{"formula": "Hg0.125Cd0.875Te/Hg0.625Cd0.375S0.0625Te0.9375 interface, coherently strained to (001)-oriented CdTe", "xc": "ML-HSE06 + SOC", "remark": "this method failed a lab check", "Ev(first layer) - Ev(second layer) [eV]": -0.23}
{"formula": "BeP2O6(111)", "sg": "C2/m", "case": "from the bulk band edges", "xc": "ML-DFT-HSE06", "ionization potential [eV]": 10.33}
{"formula": "Mg2Ag", "sg": "I4/mmm", "case": "(301) surface", "xc": "ML-DFT-r2SCAN", "surface formation energy [J m⁻²]": 0.86}
{"formula": "BiSnO", "sg": "P4/nmm", "xc": "ML-DFT-r2SCAN", "predicted band gap [eV]": 0.00}
{"formula": "Ni19Y3B10(11-3)", "sg": "C2/m", "xc": "ML-DFT-r2SCAN", "surface formation energy [J m⁻²]": 2.23}
{"formula": "a-La0.5Si0.5O1.27N0.32–MoSe2 monolayer interface", "xc": "ML-r2SCAN with hybrid band edges", "remark": "a learned potential made the glass; this method failed a lab check", "CBO (insulator minus the semiconductor) [eV]": 2.73}
{"formula": "MgZnNiF6", "sg": "P-31c", "xc": "ML-DFT-HSE06", "ε_inf": 2.24}
{"formula": "SnHgBaTe4", "sg": "P4/nbm", "case": "neutral missing Te atom, Te-rich", "xc": "ML-DFT-r2SCAN", "formation energy E_f [eV]": 1.15}
{"formula": "ZnLiKH4", "sg": "P63", "xc": "ML-DFT-r2SCAN", "hole effective mass [mₑ]": 2.45}
{"formula": "ZnAl2TiN4", "sg": "P1", "xc": "ML-DD-RSH-CAM with spin-orbit coupling", "predicted band gap [eV]": 4.76}
{"formula": "Pd5GeP", "sg": "P4/mmm", "xc": "ML-DFT-r2SCAN", "bulk resistivity at room temperature [micro-ohm cm]": 24.5}
{"formula": "CrNiN2", "sg": "I-42d", "xc": "ML-DFT-r2SCAN", "modulus of rigidity [GPa]": 62}